# Approximate values from a learned model for possibly hypothetical materials

Ru3Ga on amorphous ZrO2 by ML-r2SCAN (remark: a learned potential made the glass; this method failed a lab check) → effective gate work function φm,eff 4.37 eV